Q: What does ML-r²SCAN with HSE06's shift give for amorphous (SiO₂)₀.₈₁(WO₃)₀.₀₉(HfO₂)₀.₁ (remark: a learned potential made the glass; this method failed a lab check)?
A: The estimated E_g (Tauc) is 5.0 eV.

Q: What does ML-r²SCAN with HSE06's shift give for amorphous La₀.₆₃Al₀.₃₇O₀.₆N₀.₆ (remark: a learned potential made the glass; this method failed a lab check)?
A: The estimated E_g (Tauc) is 3.1 eV.

Q: What does ML-r²SCAN with HSE06's shift give for amorphous Al₀.₄Sn₀.₃₂Si₀.₂₈O₁.₂₂₁N₀.₃₈₆ (remark: a learned potential made the glass; this method failed a lab check)?
A: The estimated E_g (Tauc) is 3.5 eV.

Q: What does ML-r²SCAN with HSE06's shift give for amorphous (TeO₂)₀.₇₂₆(Nb₂O₅)₀.₂₇₄ (remark: a learned potential made the glass; this method failed a lab check)?
A: The estimated E_g (Tauc) is 3.6 eV.

Q: What does ML-r²SCAN with HSE06's shift give for amorphous (Ta₂O₅)₀.₈₅(Bi₂O₃)₀.₁₅ (remark: a learned potential made the glass; this method failed a lab check)?
A: The estimated E_g (Tauc) is 4.5 eV.

Q: What does ML-r²SCAN with HSE06's shift give for amorphous (SiO₂)₀.₈₃₆(P₂O₅)₀.₀₅₈(WO₃)₀.₁₀₆ (remark: a learned potential made the glass; this method failed a lab check)?
A: The estimated E_g (Tauc) is 5.0 eV.

Task: estimate the ML-r²SCAN with HSE06's shift result for amorphous (Nb₂O₅)₀.₃₀₇(ZrO₂)₀.₄₁₈(BaO)₀.₁₇(GeO₂)₀.₁₀₅ (remark: a learned potential made the glass; this method failed a lab check).
Answer: estimated E_g (Tauc) 4.5 eV

Q: What does ML-r²SCAN with HSE06's shift give for amorphous Al34Hf31Sr28Si7 oxide (remark: a learned potential made the glass; this method failed a lab check)?
A: The estimated E_g (Tauc) is 5.7 eV.